| crystal | space group | case | theory | remark | result |
|---|---|---|---|---|---|
| AsCsO3 | Pbcm | at 300 K | ML-r²SCAN | - | isotope-pure lattice thermal conductivity (LTC) 0.80 W/m-K |
| AgAlCd2Te4 | I-42m | Mo atom occupying a Cd lattice site (MoCd) | ML-r²SCAN+rVV10 with HSE06 band edges | further charges may be stable | (0/-) level relative to the valence band maximum 1.65 eV |
| amorphous As52Sb7Se27Te14 | - | - | ML-HSE06 | a learned potential made the glass | estimated band gap excluding tail states 1.69 eV |
| FrLi3Ga8Sb4Te8 | P1 | - | ML-r²SCAN+D4 | - | bulk modulus B 32.3 GPa |
| BaLaZnIn | P1 | - | ML-r²SCAN | - | enthalpy of formation -0.41 eV atom⁻¹ |
| BaNiSi | Pnma | - | ML-r²SCAN+rVV10 | - | shear modulus of elasticity 21.1 GPa |
| GeHfTh(001) surface | P4/nmm | - | ML-r²SCAN | - | r²SCAN adsorption energy of CO -2.08 eV |
| FrSe3Te | P21/c | - | ML-r²SCAN+rVV10 | - | isotopically pure average lattice thermal conductivity at 300 K (r2SCAN, BTE) 0.45 W/m-K |
| BeCu2NiO4 | I-42d | - | ML-evGW0 | - | estimated energy band gap 1.89 eV |
| Br7K3Pb2 | I4/mmm | - | ML-r²SCAN+rVV10 | - | CBM effective mass 0.35 m_e |
| CaSi7P10 | C2/m | N on P's site | ML-HSE06 | further charges may be stable | (+/0) level relative to the valence band maximum 0.02 eV |
| Li2Ta4O11 | P-1 | (100) surface | ML-r²SCAN+U+rVV10 | - | IP 7.50 eV |